a-(SiO2)0.701(Ta2O5)0.188(Y2O3)0.11 by an ML model of a learned potential -> dens. 4.24 g/cc
a-Ga0.64Ta0.36O1.09N0.51 by an ML model of a learned potential -> dens. 5.85 g/cc
amorphous As16Ge58S20Se6 by an ML model of a learned potential -> dens. 4.39 g/cc
a-Si6Sb28Te28S38 (at.%) by an ML model of a learned potential -> dens. 4.50 g/cc
amorphous Si83Al10Sc7 oxynitride with 22% N by an ML model of a learned potential -> dens. 2.55 g/cc
a-Ge5Si19Te76 (at.%) by an ML model of a learned potential -> dens. 4.79 g/cc
a-Sn14Ge3As18Te56Se9 (at.%) by an ML model of a learned potential -> dens. 5.55 g/cc
amorphous Sc32Al26Ta25Si17 oxide by an ML model of a learned potential -> dens. 4.54 g/cc
a-(Al2O3)0.448(SiO2)0.4(Y2O3)0.08(La2O3)0.072 by an ML model of a learned potential -> dens. 3.37 g/cc
a-Se70As30 by an ML model of a learned potential -> dens. 4.22 g/cc
a-Al25Ge12S63 (at.%) by an ML model of a learned potential -> dens. 2.43 g/cc
a-Ge23As16Se61 (at.%) by an ML model of a learned potential -> dens. 4.07 g/cc